Compound	Symmetry	System	Functional	Remark	Result
CdSe(000$\bar{1}$)–NbGe$_2$ interface	-	-	ML-r²SCAN	-	energy per unit interface area 1.07 J m-2
NiNbSe	Pm	-	ML-r²SCAN	-	electron-phonon resistivity at 300 K 112 uOhm cm
non-crystalline Si$_{0.58}$Sc$_{0.28}$Y$_{0.14}$O$_{1.79}$	-	-	ML-r²SCAN	a learned potential made the glass	formation energy per atom -3.24 eV per atom
interface of SrGe$_{0.5}$Sn$_{0.5}$O$_3$ with Bi$_{0.5}$La$_{0.5}$AlO$_3$, strained to SrTiO$_3$ (001)	-	-	an ML model of a dielectric-dependent hybrid + SOC	this method failed a lab check	electron barrier from SrSn$_{0.5}$Ge$_{0.5}$O$_3$ into La$_{0.5}$Bi$_{0.5}$AlO$_3$ 1.24 eV
HfOSe	P2$_1$3	at T = 300 K	ML-r²SCAN	-	isotopically pure lattice thermal conductivity 8.3 W/m·K
CuNb$_4$Ta$_4$C$_5$	Pmmn	-	ML-GGA-PBEsol	-	bulk modulus K 259 GPa
Im-3m Mo(110) on P63/mmc GaS(0001)	-	-	ML-r²SCAN+rVV10 with HSE06 band edges	this method failed a lab check	barrier height Φ$_{Bn}$ 0.75 eV
ZnN$_2$	P4$_3$2$_1$2	(001) face	an ML model of the study of adsorption in HSE06+D4 (starting from r²SCAN's structures)	-	HSE06-D4 adsorption energy of CO -0.56 eV
Pd$_2$BaO$_4$	P2$_1$/m	neutral O monovacancy (V$_{O}$), in the oxygen-rich limit	ML-r²SCAN	-	E$_{form}$ 1.64 eV
NpPdNi2O8	Cmmm	-	ML-r²SCAN+U+rVV10	-	estimated band-gap energy 0.00 eV
non-crystalline Ga$_{0.07}$As$_{0.45}$Te$_{0.19}$Se$_{0.29}$	-	-	an ML model of a learned potential	-	specific mass 4.75 g/cm³
non-crystalline silicon zirconium oxynitride (Zr/(Si+Zr) = 0.13, N/(N+O) = 0.2)	-	-	ML-r²SCAN+rVV10	a learned potential made the glass	formation energy per atom -2.59 eV per atom
bilayer PdGeS	-	-	ML-r²SCAN+rVV10	this method failed a lab check	work of separation 0.426 J m-2
UTl$_2$Br$_2$Cl$_4$	Pmn2$_1$	-	ML-r²SCAN+U+rVV10	-	ΔE$_f$ -1.59 eV per atom
amorphous SiO2/HfO2 with an oxide layer of 75% Ti and 25% Ag	-	-	ML-r²SCAN	a learned potential made the glass; this method failed a lab check; the HfO2 is largely crystalline	V$_t$ shift -0.377 V
PaLaO$_4$	P4/mmm	-	ML-r²SCAN+U	-	ΔE$_f$ -3.92 eV per atom